Neither calculated nor measured, every value below is a machine-learned model's estimate of what the named method would find. Some random noise has been added.

The short answer is that the estimated DFT-HSE06 binding energy of the complex (neutral defects, > 0 is attractive) for the carbon-nickel pair (C(i)–Ni(i)) in α-Ge is about 1.25 eV.
Q: What is the estimated DFT-HSE06 attachment energy (one extra neutral interstitial joining a neutral cluster, positive if bound) for the complex formed when an interstitial Mo atom joins the dopant-decorated vacancy In2V in diamond cubic silicon? A: about 1.4 eV.
The entry for PdSi on Si(110) with the In_Si substitutional defect at the interface (remark: an idealized interface) records the estimated DFT-r2SCAN energy of segregation (dopant at the optimal interface site minus dopant in the semiconductor) as about -1.7 eV.
In estimated DFT-r2SCAN, the energy of segregation (dopant at the optimal interface site minus dopant in the semiconductor) associated with one W atom in an interstitial position where Y₃Si₅ meets Ge(111) (remark: an idealized interface) is -2.2 eV.
Here the segregation energy (minimum dopant energy over interface sites minus its energy within the semiconductor) for the Hf₅Si₃/Ge(001) heterointerface hosting an extra Ni atom between lattice sites (remark: an idealized interface) is given by estimated DFT-r2SCAN as -1.69 eV.
Estimated DFT-HSE06 predicts the binding energy (positive if they attract) (between neutral defects) for the gold–aluminum complex (Au(i)–Al(Si)) in zinc-blende SiGe (F-43m, No. 216, chemically ordered alloy) to be 0.9 eV.
Question: For a Si<sub>Ge</sub>-Si<sub>Ge</sub> pair in rutile germanium dioxide, what is the E<sub>bind</sub> (neutral defects, isolated defects minus complex) in estimated DFT-HSE06? Answer: 0.4 eV.
Using estimated DFT-HSE06, we find that the complex binding energy for neutral defects (positive means attraction) for Hf on Ge's site next to interstitial S in diamond-cubic Ge (Fd-3m) is about 2.03 eV.
Modelling the F-Ru pair (F<sub>Ge</sub>–Ru<sub>i</sub>) in zinc-blende Si<sub>0.5</sub>Ge<sub>0.5</sub> (F-43m, compositionally ordered alloy) with estimated DFT-HSE06, one finds that the binding energy of the complex for neutral pair from neutral constituents (isolated defects minus complex) is about 2.3 eV.
[estimated DFT-r2SCAN] The segregation energy (energy change on moving the dopant from inside the semiconductor to its most stable interface site) for the Zn interstitial at the boundary between SiGe(110) and a film of Cd (remark: an idealized interface) is -1.47 eV.
In this work, the relaxed work of separation (cost per unit area of detaching the film, with the impurity on the more favourable face) for the Ni(111)/lithium niobate-structured LiTaO₃(112̄0) boundary decorated with an amount of S equivalent to 1/4 ML (remark: this method failed a lab check: a work of adhesion's change between two substrates) at the estimated r2SCAN+rVV10 level is about 0.4 J/m2.
